Estimates for ideal, clean interfaces

formula, method, interface separation energy [J m-2]
zirconium ditelluride (0001) grown on Nb5Te4(100), estimated r2SCAN+rVV10, 0.19
SRO(010) grown on rhenium(10-11), estimated r2SCAN+rVV10, 4.36